Surrogate-model predictions

We ran estimated HSE06 on the Cl_i defect directly beside Fe substituting for Al in α-Al2O3 and found that its binding energy associated with Fe_Al(0) + Cl_i(+1) → Fe_Al–Cl_i(+1) is 0.58 eV.

When S on O's site next to Sr on La's site in hexagonal La2O3 is calculated with surrogate HSE06 (remark: shallow levels aren't counted), the ε(+5/+3) − E_V is 1.29 eV.

We ran estimated HSE06 on interstitial Pt atoms in charge state +1 in BAs (zinc-blende) and found that its migration energy is 1.12 eV.

When Ba on Si's site next to interstitial C in β-Si3N4 is calculated with surrogate HSE06, the energy gain upon Ba_Si(0) + C_i(+2) → Ba_Si–C_i(+2) is 2.07 eV.